In place of calculations or measurements, all entries below give a machine-learned model's estimate of what the named method would yield. Some random noise has been added.

The ML-estimated HSE06 value of the defect-pair binding energy for substitutional P on the Ga site paired with one S atom in an interstitial position at nearest-neighbour distance in β-Ga2O3 (remark: all defects neutral) is about 1.27 eV.
Our ML-estimated HSE06 estimate of the neutral-pair binding energy for bulk 2H-MoS2 containing Al at a site normally held by Mo and one Hf atom in place of a host Mo atom as nearest neighbours is 0.22 eV.
For the neutral-pair binding energy of one Ta atom in an interstitial position adjacent to the Ca-on-Ti substitution in TiO2 (I41/amd), ML-estimated HSE06 yields 5.0 eV.
Result for a vacancy on the Ti sublattice directly beside the Pt interstitial in SrTiO3, ML-estimated HSE06 level, binding energy (cost of moving the two defects far apart, all species neutral): 8.8 eV.
Evaluating the defect-pair binding energy (all species neutral, positive for attraction) for a complex of one As atom in place of a host O atom and the Nb interstitial at nearest-neighbour separation in monoclinic ZrO2 with ML-estimated HSE06 gives about 3.4 eV.
If you need the pair dissociation energy (energy needed to split the neutral pair into isolated neutral defects) for the first-neighbour pair formed by La occupying one Mo site and the Co_Mo substitutional defect in bulk 2H-MoS2, ML-estimated HSE06 gives 0.82 eV.
Our ML-estimated HSE06 estimate of the pair binding energy (neutral charge states, negative if unbound) for the P_O substitutional defect as a nearest neighbour of the Te_O substitutional defect in quartz-type GeO2 is 0.82 eV.
If ML-estimated HSE06 is used for a complex of an interstitial Cu atom and interstitial F at nearest-neighbour separation in TiO2 (P42/mnm), the resulting defect binding energy (pair and separate parts all uncharged, positive means bound) is 3.07 eV.
Evaluating the association energy (energy released on pairing, with all species neutral) for one Li atom in place of a host Al atom directly beside the Ru interstitial in θ-Al2O3 with ML-estimated HSE06 gives 7.5 eV.
We report the ML-estimated HSE06 neutral-pair binding energy for the first-neighbour pair formed by one C atom in place of a host P atom and a single Mo interstitial in zinc-blende InP as 2.1 eV.
This section concerns the nearest-neighbour configuration of the F_O substitutional defect and substitutional Bi on the Sc site in bixbyite Sc2O3 (remark: all defects neutral), whose binding energy in ML-estimated HSE06 is 1.0 eV.
Entry for the Re_Ce substitutional defect adjacent to the V_O defect in CeO2 (Fm-3m): ML-estimated HSE06 neutral-state binding energy = 0.86 eV.
